- amorphous As-Ge-Se (32 at.% Ge and 30 at.% Se, balance As): ML-r2SCAN+rVV10 (remark: a learned potential made the glass) formation energy 0.0 eV/atom
- Ga3MnO6 (space group No. 73), absolute temperature 300 K: ML-r2SCAN+U isotopically pure lattice thermal conductivity 11 W/(m K)
- GeO2 (space group No. 136), (1 1 0)-oriented surface, from the bulk band edges: ML-DFT (r2SCAN) ionization potential 8.5 eV
- PaRb3S10TeTl3Y3 (space group No. 4), (4 0 1)-oriented surface: ML-r2SCAN+rVV10 surface energy 0.5 J/m²